Surrogate-model predictions

* I4/m Ba2CaWO6(110) on Fd-3m ZnRh2O4(100): surrogate r²SCAN+rVV10 work of separation W<sub>sep</sub> 2.2 J/m2
* cubic ZrRh<sub>3</sub> (110) on top of tetragonal CoPt (001): surrogate r²SCAN+rVV10 work of separation W<sub>sep</sub> 4.52 J/m2
* Fm-3m TiC(100) on P63/mmc Tm(0001): surrogate r²SCAN+rVV10 work of separation W<sub>sep</sub> 3.07 J/m2
* Hf (0001) deposited on Ga<sub>2</sub>O<sub>3</sub> (010) (β-gallia type): surrogate r²SCAN+rVV10 (remark: this method failed a lab check: a work of adhesion's change between two substrates) work of separation W<sub>sep</sub> 4.26 J/m2
* I4/mcm Fe2B(001) on Pm-3n Nb3Te(100): surrogate r²SCAN+rVV10 work of separation W<sub>sep</sub> 4.45 J/m2
* hexagonal TaB<sub>2</sub> (0001) on top of face-centered cubic Al (110): surrogate r²SCAN+rVV10 work of separation W<sub>sep</sub> 3.89 J/m2
* orthorhombic Cu<sub>2</sub>GeTe<sub>3</sub> (010) on top of P-AuBr (001): surrogate r²SCAN+rVV10 (remark: this method failed a lab check: work of separation) work of separation W<sub>sep</sub> 0.2 J/m2
* tetragonal Mo<sub>5</sub>Ge<sub>3</sub> (110) on top of trigonal SiO<sub>2</sub> (01-11): surrogate r²SCAN+rVV10 (remark: this method failed a lab check: work of separation) work of separation W<sub>sep</sub> 2.04 J/m2
* rhombohedral KNdTe<sub>2</sub> (10-14) on top of tetragonal SrHBr (001): surrogate r²SCAN+rVV10 work of separation W<sub>sep</sub> 0.28 J/m2
* cubic ZnAl<sub>2</sub>O<sub>4</sub> (111) on top of rhombohedral AgScO<sub>2</sub> (0001): surrogate r²SCAN+rVV10 work of separation W<sub>sep</sub> 3.13 J/m2
* CaCu5-type ThIr<sub>5</sub> (10-10) on top of cubic SrPd<sub>2</sub> (100): surrogate r²SCAN+rVV10 work of separation W<sub>sep</sub> 2.93 J/m2
* orthorhombic V<sub>3</sub>B<sub>4</sub> (001) on top of B2 NdCd (100): surrogate r²SCAN+rVV10 work of separation W<sub>sep</sub> 3.1 J/m2
* cubic Nb<sub>3</sub>Ge (110) on top of B2 HoHg (110): surrogate r²SCAN+rVV10 work of separation W<sub>sep</sub> 3.09 J/m2
* CuAu(101) on BiOCl(001) (matlockite structure): surrogate r²SCAN+rVV10 (remark: this method failed a lab check: a work of adhesion's change between two substrates) work of separation W<sub>sep</sub> 0.43 J/m2
* tetragonal Ta<sub>3</sub>B<sub>2</sub> (110) on top of rhombohedral PdCoO<sub>2</sub> (0001): surrogate r²SCAN+rVV10 work of separation W<sub>sep</sub> 5.72 J/m2
* tetragonal CuAu (001) on top of cubic NaCl (100): surrogate r²SCAN+rVV10 (remark: this method failed a lab check: work of separation) work of separation W<sub>sep</sub> 0.51 J/m2
* cubic HfN (100) on top of cubic YP (100): surrogate r²SCAN+rVV10 work of separation W<sub>sep</sub> 1.31 J/m2
* Im-3m Fe(110) on Pnma ZrPtGe(001): surrogate r²SCAN+rVV10 work of separation W<sub>sep</sub> 3.75 J/m2
* cubic ZrB<sub>12</sub> (100) on top of tetragonal TiH<sub>2</sub> (112): surrogate r²SCAN+rVV10 work of separation W<sub>sep</sub> 2.71 J/m2
* monoclinic BiSe<sub>2</sub> (10-1) on top of tetragonal Ca<sub>4</sub>As<sub>2</sub>O (101): surrogate r²SCAN+rVV10 work of separation W<sub>sep</sub> 1.14 J/m2
* C49 ZrSi<sub>2</sub> (010) on top of cubic LaRu<sub>2</sub> (100): surrogate r²SCAN+rVV10 work of separation W<sub>sep</sub> 4.86 J/m2
* triclinic Nb<sub>2</sub>Se<sub>9</sub> (001) on top of tetragonal AlInP<sub>2</sub> (112) [zincblende (110)]: surrogate r²SCAN+rVV10 work of separation W<sub>sep</sub> 0.39 J/m2
* F-43m CuI(111)B on Fddd RuGa2(001): surrogate r²SCAN+rVV10 work of separation W<sub>sep</sub> 0.72 J/m2
* Pb (001) deposited on rock salt-structured MgO (110): surrogate r²SCAN+rVV10 (remark: this method failed a lab check: a work of adhesion's change between two substrates) work of separation W<sub>sep</sub> 0.79 J/m2
* orthorhombic Na<sub>2</sub>S<sub>5</sub> (110) on top of cubic SiGe (110): surrogate r²SCAN+rVV10 work of separation W<sub>sep</sub> 1.09 J/m2
* 3C-Ag (100) on top of cubic NiAl (110): surrogate r²SCAN+rVV10 work of separation W<sub>sep</sub> 2.39 J/m2
* B2 NdHg (110) on top of α-Ga (111): surrogate r²SCAN+rVV10 work of separation W<sub>sep</sub> 1.88 J/m2
* Pm-3m HfIr3(110) on P63/m Nb3S4(10-10): surrogate r²SCAN+rVV10 work of separation W<sub>sep</sub> 2.79 J/m2
* CuZn (110) deposited on rock salt-structured VC (001): surrogate r²SCAN+rVV10 (remark: this method has passed no lab check, and failed one on pairs that react) work of separation W<sub>sep</sub> 2.13 J/m2
* β-DyH<sub>2</sub> (111) on top of cubic Ir (100): surrogate r²SCAN+rVV10 work of separation W<sub>sep</sub> 3.84 J/m2
* cubic TiC (100) on top of tetragonal Cu<sub>2</sub>CdSnS<sub>4</sub> (001): surrogate r²SCAN+rVV10 (remark: this method failed a lab check: work of separation) work of separation W<sub>sep</sub> 0.85 J/m2
* cubic Pd<sub>3</sub>Sn (111) on top of cubic SiGe (110): surrogate r²SCAN+rVV10 (remark: this method failed a lab check: work of separation) work of separation W<sub>sep</sub> 2.41 J/m2